Estimated by a model fitted to DFT

According to ML-predicted HSE06, the Hf-on-Al substitution and Fe on the Al sublattice on neighbouring sites in α-Al2O3 (space group R-3c) has a binding energy of the -1 complex of 1.17 eV.
At the ML-estimated HSE06 level, a nearest-neighbor pair of a H_i interstitial and a Zr atom occupying a Hf site in monoclinic HfO2 shows a binding energy (attraction positive) for Zr_Hf(0) + H_i(+1) → Zr_Hf–H_i(+1) of 0.01 eV.
At the estimated HSE06 level, a nearest-neighbor pair of a Mn atom at an interstitial site and a Fe_i interstitial in Ge-I shows a binding energy (positive if they attract) (Fe_i(0) + Mn_i(0) → Fe_i–Mn_i(0)) of 0.52 eV.
According to surrogate HSE06, the first-neighbour pair formed by an interstitial Cr atom and Ga on the O sublattice in monoclinic ZrO2 has a binding energy (positive if they attract) (between neutral defects) of 2.01 eV.
At the ML-predicted HSE06 level, the Cu_i defect and a single Sn atom replacing Si side by side in 3C-SiC (space group F-43m) shows a binding energy at E_F = the conduction band's bottom of 0.1 eV.
According to ML-HSE06, one Ag atom in place of a host Zn atom directly beside the Zn monovacancy in wurtzite ZnO (space group P63mc) has a pair binding energy at total charge 0 of 0.8 eV.
According to ML-HSE06, the first-neighbour pair formed by a single Hf atom replacing Ga and substitutional Nb on the Ga site in crystalline InGaZnO4, with Ga and Zn ordered in rows has a binding energy with pair and constituents neutral of -0.39 eV.
At the estimated HSE06 level, Si replacing an O atom beside Mg in place of one Ga atom in β-Ga2O3 (space group C2/m) shows a binding energy (attraction positive) for Mg_Ga(-1) + Si_O(+2) → Mg_Ga–Si_O(+1) of 1.02 eV.
At the ML-HSE06 level, the nearest-neighbour pair of interstitial N and an extra Co atom between lattice sites in wurtzite GaN shows a binding energy at E_F = mid-gap of 0.73 eV.
At the estimated HSE06 level, Ag substituting for Zr paired with a N atom occupying an O site in HfZrO4 (space group Pc) (an ordered alloy) shows an energy lowering upon pairing, Ag_Zr(-3) + N_O(-1) → Ag_Zr–N_O(-4) of -0.47 eV.